| Formula | Functional | Remark | Result |
|---|---|---|---|
| interface of In0.6875Ga0.3125As0.5Sb0.5 with In0.75Ga0.25As0.9375P0.0625, strained to InP0.5625Sb0.4375 (110) | ML-HSE06 + SOC | this method failed a lab check | VBM of In0.6875Ga0.3125As0.5Sb0.5 relative to In0.75Ga0.25As0.9375P0.0625 0.27 eV |
| interface of Al0.125In0.875As with Ga0.375Al0.625P, strained to GaAs (001) | ML-HSE06 + SOC | this method failed a lab check | VBM of In0.875Al0.125As relative to Al0.625Ga0.375P 0.88 eV |
| interface of Ge0.1875Si0.8125 with Ge0.15625Si0.84375, strained to Ge (110) | ML-HSE06 + SOC | this method failed a lab check | VBM of Si0.8125Ge0.1875 relative to Si0.84375Ge0.15625 0.01 eV |
| interface of GaSb with Ga0.625Al0.375Sb, strained to InP (001) | ML-HSE06 + SOC | this method failed a lab check | VBM of GaSb relative to Al0.375Ga0.625Sb 0.17 eV |
| interface of In0.6875Al0.3125As0.5P0.5 with Ge, strained to GaAs (001) | ML-HSE06 + SOC | this method failed a lab check | VBM of In0.6875Al0.3125As0.5P0.5 relative to Ge -0.77 eV |
| interface of GaAs with Ga0.25Al0.75As, strained to In0.375Al0.625P (001) | ML-HSE06 + SOC | this method failed a lab check | VBM of GaAs relative to Al0.75Ga0.25As 0.45 eV |
| AlAs0.375P0.625/In0.1875Ga0.8125As on In0.125Al0.875As(001) | ML-HSE06 + SOC | this method failed a lab check | VBM of AlAs0.375P0.625 relative to In0.1875Ga0.8125As -0.72 eV |
| interface of Zn0.75Mg0.25O with MgO, strained to GaN (10−10) | ML-HSE06 + SOC | this method failed a lab check | VBM of Mg0.25Zn0.75O relative to MgO 0.70 eV |
| In0.6875Al0.3125As/Al0.5625Ga0.4375As0.4375Sb0.5625 on GaAs(001) | ML-HSE06 + SOC | this method failed a lab check | VBM of In0.6875Al0.3125As relative to Al0.5625Ga0.4375As0.4375Sb0.5625 -0.42 eV |
| interface of Ga0.5625In0.4375As with In0.125Al0.125Ga0.75P, strained to GaAs (001) | ML-HSE06 + SOC | this method failed a lab check | VBM of In0.4375Ga0.5625As relative to In0.125Al0.125Ga0.75P 0.56 eV |
| interface of GaP0.0625As0.9375 with AlAs, strained to GaAs (110) | ML-HSE06 + SOC | this method failed a lab check | VBM of GaAs0.9375P0.0625 relative to AlAs 0.56 eV |
| interface of In0.375Ga0.625As0.5625Sb0.4375 with In0.125Al0.875As0.125Sb0.875, strained to InP (001) | ML-HSE06 + SOC | this method failed a lab check | VBM of In0.375Ga0.625As0.5625Sb0.4375 relative to In0.125Al0.875As0.125Sb0.875 0.04 eV |
| interface of In0.375Al0.625As0.3125Sb0.6875 with InP0.5As0.5, strained to GaSb (001) | ML-HSE06 + SOC | this method failed a lab check | VBM of In0.375Al0.625As0.3125Sb0.6875 relative to InAs0.5P0.5 0.35 eV |
| interface of CdS with In0.75Al0.0625Ga0.1875As0.8125Sb0.1875, strained to AlSb (001) | ML-HSE06 + SOC | this method failed a lab check | VBM of CdS relative to In0.75Al0.0625Ga0.1875As0.8125Sb0.1875 -1.32 eV |
| interface of MgSe with Zn0.6875Cd0.3125S0.25Te0.75, strained to Ge (110) | ML-HSE06 + SOC | this method failed a lab check | VBM of MgSe relative to Zn0.6875Cd0.3125S0.25Te0.75 -1.80 eV |
| interface of GaP0.9375As0.0625 with Ga0.875In0.125P, strained to GaAs (110) | ML-HSE06 + SOC | this method failed a lab check | VBM of GaAs0.0625P0.9375 relative to In0.125Ga0.875P 0.06 eV |
| interface of Al0.125In0.875P with Mg0.5625Cd0.4375S, strained to AlAs (001) | ML-HSE06 + SOC | this method failed a lab check | VBM of In0.875Al0.125P relative to Cd0.4375Mg0.5625S 1.52 eV |
| interface of Ga0.5625Al0.4375As with GaSb0.4375P0.5625, strained to GaAs (110) | ML-HSE06 + SOC | this method failed a lab check | VBM of Al0.4375Ga0.5625As relative to GaP0.5625Sb0.4375 -0.59 eV |
| ZnS0.5Te0.5/Al0.3125Ga0.6875As0.4375P0.5625 on Ge(110) | ML-HSE06 + SOC | this method failed a lab check | VBM of ZnS0.5Te0.5 relative to Al0.3125Ga0.6875As0.4375P0.5625 -0.14 eV |
| interface of Si0.21875Ge0.65625Sn0.125 with Ge0.34375Si0.65625, strained to Si0.5Ge0.5 (001) | ML-HSE06 + SOC | this method failed a lab check | VBM of Si0.21875Ge0.65625Sn0.125 relative to Si0.65625Ge0.34375 0.67 eV |
| interface of GaSb with CdSe, strained to GaSb (001) | ML-HSE06 + SOC | this method failed a lab check | VBM of GaSb relative to CdSe 1.42 eV |
| interface of Hg0.375Zn0.625S0.625Se0.375 with Hg0.3125Zn0.6875S0.6875Se0.3125, strained to GaAs (001) | ML-HSE06 + SOC | this method failed a lab check | VBM of Hg0.375Zn0.625S0.625Se0.375 relative to Hg0.3125Zn0.6875S0.6875Se0.3125 0.06 eV |
| interface of Sn0.125Ge0.875 with ZnS0.25Se0.625Te0.125, strained to Si (001) | ML-HSE06 + SOC | this method failed a lab check | VBM of Ge0.875Sn0.125 relative to ZnS0.25Se0.625Te0.125 1.61 eV |
| interface of AlAs with GaP, strained to GaAs (110) | ML-HSE06 + SOC | this method failed a lab check | VBM of AlAs relative to GaP -0.23 eV |